Calculated results with some random noise added

alpha-Al2O3, C-on-Al substitution next to substitutional Si on the Al site by approximate HSE06 (remark: C_Al–Si_Al(-4) can rearrange into a lower defect; C_Al–Si_Al(-4) has rearranged away from the named sites; the host may rearrange around C_Al–Si_Al(-4); C_Al–Si_Al(-4) may not be converged; the host may rearrange around C_Al(-3); some electrons of Si_Al(-3) may be the host's own) => binding energy evaluated at the conduction band's bottom 2.25 eV
bixbyite In2O3 (space group Ia-3), F_O-Si_In pair by approximate HSE06 => binding energy (positive if they attract) (Fermi level at the conduction band's bottom) 0.32 eV
ZnTe, Mo atom at an interstitial site in the 0 charge state, zinc-blende by approximate r2SCAN (remark: The search reached its limit of time before it had tried every likely hop, so a lower path is likelier than usual; At the highest saddle the closed shell isn't the lowest electronic state; If the spin changes on the way, to 4 unpaired electrons, the barrier in r2SCAN could be as low as 0.58 eV; If the spin changes on the way, to 4 unpaired electrons, the barrier in HSE06 could be as low as 0.59 eV; If the spin changes on the way, to 2 unpaired electrons, the barrier in r2SCAN in the smaller cell could be as low as 1.16 eV) => energy barrier for diffusion (excluding formation) (in all three dimensions) 1.69 eV
GaAs, P(i) [-1], zinc-blende by approximate r2SCAN => kinetic barrier to long-range diffusion (in all three dimensions) 0.92 eV
diamond cubic Si, extra Cr atom between lattice sites with one C atom in place of a host Si atom as its nearest neighbour by approximate HSE06 => location of ε(+1/0) above the valence band edge 0.29 eV
HfZrO4 (space group Pc), La_Zr-Sr_Hf pair, an ordered alloy by approximate HSE06 => transition level above valence band (0/-1) 0.47 eV
zinc-blende SiGe (space group F-43m), vacant Si site and As on the Si sublattice on neighbouring sites, an ordered alloy by approximate HSE06 (remark: As_Si–v_Si(+1) can rearrange into a lower defect; at or just beyond a band edge in HSE06) => transition level above valence band (+2/+1) 0.26 eV
zinc-blende BN, Mg on the B site paired with a vacancy on the N site by approximate HSE06 (remark: v_N can rearrange into a lower defect) => neutral binding energy 6.92 eV
4H-SiC (space group P63mc), As on Si's site next to vanadium (V, which isn't a vacancy) on Si's site by approximate DFT-HSE06 => binding energy (positive if they attract) (As_Si(+1) + vanadium_Si(+1) → As_Si–vanadium_Si(+2)) -0.46 eV
polar orthorhombic HfO2, single F atom replacing O paired with substitutional C on the O site at nearest-neighbour distance by approximate HSE06 => pair binding energy (C_O(-2) + F_O(+1) → C_O–F_O(-1)) 0.58 eV
anatase TiO2, vacancy on the O sublattice directly beside the Mg_Ti substitutional defect by approximate HSE06 (remark: Mg_Ti–v_O(+2) is lower with its parts further apart; the host may rearrange around Mg_Ti–v_O(+2)) => transition level for +2/0 relative to the VBM 0.85 eV
wurtzite ZnO (space group P63mc), nearest-neighbour configuration of Cl substituting for O and a single Sn atom replacing Zn by approximate HSE06 => binding energy (attraction positive) for Cl_O(+1) + Sn_Zn(+1) + e⁻ → Cl_O–Sn_Zn(+1) -0.41 eV
cuprite (Cu2O), nearest-neighbor pair of interstitial hydrogen and chlorine on the oxygen site by approximate HSE06 => charge-conserving binding energy for Cl_O(+1) + H_i(0) → Cl_O–H_i(+1) 0.76 eV
wurtzite GaN, As on N's site next to Si on Ga's site by approximate HSE06 => E_B (neutral) 0.37 eV
monoclinic ZrO2 (space group P21/c), Ti substituting for Zr paired with the O monovacancy at nearest-neighbour distance by approximate HSE06 => +2/+1 level relative to the VBM 2.88 eV
rhombohedral LaAlO3, 1NN complex of an empty O lattice site with Hf at a site normally held by Al by approximate HSE06 => +1/0 ionization level above the VBM 5.14 eV
GeO2 (space group P42/mnm), Be interstitial in charge state +2, rutile by approximate r2SCAN => migration enthalpy (along [0 0 1]) 0.07 eV
zircon (ZrSiO4), N occupying one O site and P at a site normally held by Si on neighbouring sites by approximate HSE06 (remark: N_O–P_Si(+6) may not be converged; N_O–P_Si(+5) may not be converged; the host may rearrange around N_O–P_Si(+5)) => ε(+6/+5) − E_V 0.34 eV
rutile SnO2, Sb_Sn substitutional defect next to the Zn-on-Sn substitution by approximate HSE06 => binding energy of the -1 complex 0.9 eV
monoclinic Ga2O3, interstitial Ga beside Zn on the Ga site by approximate HSE06 => binding energy for E_F pinned at the conduction band's bottom 1.04 eV
hafnon, HfSiO4, hydrogen atom at an interstitial site beside a hydrogen atom at an interstitial site by approximate HSE06 => fixed-charge binding energy (q = +2) -0.17 eV
wurtzite AlN, nearest-neighbour pair of the Ca_Al substitutional defect and S at a site normally held by N by approximate HSE06 => pair binding energy at total charge 0 1.09 eV
ZnSe, interstitially diffusing H carrying total charge -1, zinc-blende by approximate r2SCAN => activation energy for migration (in all three dimensions) 1.55 eV
cubic Y2O3 (space group Ia-3), Hf on the Y sublattice adjacent to Zr on the Y sublattice by approximate HSE06 => binding energy of the pair in charge state 0 0.11 eV
wurtzite BeO, Be vacancy beside Li on the Be site by approximate HSE06 (remark: Li_Be–v_Be can rearrange into a lower defect) => reaction energy gain for Li_Be(-1) + v_Be(+1) → Li_Be–v_Be(0) 0.96 eV
diamond (C), N_C substitution beside B on the C site by approximate HSE06 => complex binding energy for total charge -1 0.99 eV
W (space group Im-3m), Ti migration by the vacancy mechanism, bcc, on W's site, paired with a vacancy of W by approximate r2SCAN => hopping barrier for long-range diffusion (in all three dimensions) 2.16 eV
rock-salt MgO, Sn_int [+2] by approximate r2SCAN => energy barrier for diffusion (excluding formation) (in all three dimensions) 1.65 eV
Si2N2O (space group Cmc21), C_N-C_N complex by approximate HSE06 => -1/-2 level below the conduction band minimum 3.13 eV
bulk 2H-MoS2, F in place of one S atom paired with substitutional O on the S sublattice by approximate HSE06 => thermodynamic +1/0 level above the valence band 0.49 eV
hexagonal La2O3 (space group P-3m1), Hf substituting for La adjacent to the O_i defect by approximate HSE06 => binding energy (positive if they attract) (Hf_La(+1) + O_i(-2) → Hf_La–O_i(-1)) 1.09 eV
Y3Al5O12 (space group Ia-3d), interstitial carbon diffusion, garnet, charge +4 by approximate r2SCAN => diffusion barrier (in all three dimensions) 2.02 eV